# Values estimated by a neural network

ML-r²SCAN+rVV10 run on FeScS3 (iron scandium sulfide) (Cmc21) finished: estimated minimum vertical gap between the valence and conduction bands = 0.96 eV
ML-HSE06 run on NiRh2Te2O10 (P-1) finished: estimated minimum vertical gap between the valence and conduction bands = 2.11 eV
ML-r²SCAN run on Mg2PbTiO6 (magnesium lead titanium oxide) (Pm) finished: estimated minimum vertical gap between the valence and conduction bands = 2.30 eV
ML-r²SCAN+rVV10 run on CH6Br3MnP (P1) finished: estimated minimum vertical gap between the valence and conduction bands = 3.27 eV
ML-HSE06 run on Ba13H17NO4S (P21) finished: estimated minimum vertical gap between the valence and conduction bands = 3.32 eV
ML-HSE06 run on Cd2SiS4 (C2) finished: estimated minimum vertical gap between the valence and conduction bands = 3.40 eV
ML-r²SCAN+rVV10 run on C24H18Cl4Ti2O8 (P-1) finished: estimated minimum vertical gap between the valence and conduction bands = 1.83 eV
ML-r²SCAN run on Er2AsH2Cl (P-3m1) (remark: 4f levels left out) finished: estimated minimum vertical gap between the valence and conduction bands = 1.60 eV